Estimates, from a fitted model

ML-estimated volume per atom [Å³]
Cu3RbSe2 | 21.0
Pt7Al | 14.75
BrNi8Rh8Te | 13.47
Cl3GaH8N2O5 | 11.78
GeK2O3 | 17.18
CuNZn3 | 12.98
Cd2Cu2H12O15Sb2 | 9.53
B10Ni29Si4Tb3 | 10.81
CdGaLa3Se7 | 26.5
Nb2Rb3Se11 | 30.3
Ba3Te4Tl2 | 39.6
TlNi0.25Ca0.75O3 | 13.12
BaH4N2O2S2Si2 | 14.78
Bi2H10MoN4O5 | 11.05
Bi2BrLaO4 (P4/mmm) | 18.17
InNSr | 20.8